Ti2Pt15Sn3 in R-3m by ML-r2SCAN → density 17.8 g/cm³